In place of calculations or measurements, all entries below give a machine-learned model's estimate of what the named method would yield. Some random noise has been added.

Note that the ML-HSE binding energy for neutral pair from neutral constituents (energy cost of separating the pair) for Se substituting for S next to Br substituting for S (Se_{S}–Br_{S}) in 2H-MoS₂ is 0.1 eV.
The entry for the Be_Ge substitutional defect at the interface between Y and Ge (111) (remark: an idealized interface) records the ML-r²SCAN solute segregation energy (energy with the dopant at its preferred interface site less that with it in the semiconductor) as -0.66 eV.
Based on ML-r²SCAN, the segregation energy (energy change on moving the dopant from inside the semiconductor to its most stable interface site) for a substitutional B atom sitting between the ErSi (CrB type) film and the Si (110) surface (remark: an idealized interface) is estimated at about -0.9 eV.
The ML-r²SCAN value of the film-substrate work of separation (including relaxation, with the impurity remaining on the surface where it is more stable) for the V (110)-on-X1 oxyorthosilicate-type La₂SiO₅ (1̄01) interface carrying 0.25 ML of C (remark: not checked against measurements) is 1.64 J/m².
Question: For a film of Cd (0001) on B-terminated aluminium diboride-type ScB₂ (112̄1) with 3.6 atoms/nm² of Mg at the interface (remark: not checked against measurements), what is the relaxed interfacial work of separation in ML-r²SCAN? Answer: about 0.9 J/m².
The association energy (energy cost of separating the pair) for neutral pair from neutral constituents obtained with ML-HSE for a germanium dopant on a zinc site complexed with a carbon dopant on a selenium site in zinc-blende SeZn is 4.2 eV.
The interfacial work of separation obtained with ML-r2SCAN+rVV10 for an interface holding Cl at a coverage of 0.57 ML between Au (111) and O-terminated delafossite-type PtCoO₂ (0001) (remark: this method has passed no lab check, and failed one on pairs that react) is 0.2 J/m².
